Machine-learning estimates for known or invented materials.

When lanthanum praseodymium niobium oxide (LaPrNb4O13) (R-3m, no. 166) is calculated with ML-DFT (r2SCAN) (remark: 4f levels left out), the estimated least direct gap with spin-orbit coupling is 3.28 eV.

When rubidium silver selenide (RbAg3Se2) (P-3m1, no. 164) is calculated with ML-r2SCAN+rVV10, the estimated least direct gap with spin-orbit coupling is 1.85 eV.

When rubidium silver beryllium bromide (RbAgBeBr4) (P1, no. 1) is calculated with ML-r2SCAN+rVV10, the estimated least direct gap with spin-orbit coupling is 3.69 eV.

We ran ML-GW (G₀W₀@r2SCAN) on HgCa2SeS2 (Cmc21) and found that its estimated least direct gap with spin-orbit coupling is 3.04 eV.

We ran ML-GW (G₀W₀@r2SCAN) on calcium gallium arsenide (CaGa2As2) (P63/mmc, no. 194) and found that its estimated least direct gap with spin-orbit coupling is 0.86 eV.

We ran ML-r2SCAN+rVV10 on Ca2SbF (P21/c, no. 14) and found that its estimated least direct gap with spin-orbit coupling is 1.54 eV.

We ran ML-hybrid DFT (HSE06) on La[B(OH)4](SO4)·H2O (P-1) and found that its estimated least direct gap with spin-orbit coupling is 7.43 eV.

When cadmium platinum oxide (CdPt2O3) (Cc, no. 9) is calculated with ML-GW (G₀W₀@r2SCAN), the estimated least direct gap with spin-orbit coupling is 1.19 eV.